crystalline Ta3NbC4 gate electrode on a-Al2O3, with 2 O/nm² at the interface by ML-DFT (r2SCAN) (remark: a learned potential made the glass; this method failed a lab check) => effective gate work function φm,eff 4.89 eV
Mo(SO4)2(110) surface (P-1, #2) by ML-DFT (r2SCAN) => IP 7.75 eV
Ba4Cu15Ni5Sb12 (Cmcm, #63) by ML-DFT (r2SCAN) => bulk modulus B0 83 GPa
Ta2NbSn2GePd8Rh5 (C2/m, #12) by ML-DFT (r2SCAN) => free-carrier plasma frequency 2.68 eV
Ra3ZnPtO6 (R-3c, #167), Zn vacancy (V_{Zn}) by ML-DD-RSH-CAM (remark: further charges may be stable) => (0/1-) thermodynamic transition level above the valence band edge 1.43 eV
amorphous Sb77Y23 oxynitride with 34% N by ML-hybrid DFT (HSE06) (remark: a learned potential made the glass) => predicted band gap Eg including band-tail states 2.77 eV
KSc9Fe3Sn9Ir6 (P-3m1) by ML-DFT (r2SCAN) => free-carrier plasma frequency 2.06 eV
Ge7Sb9Te77Se7 glass by an ML model of a learned potential => density 5.67 g/cm3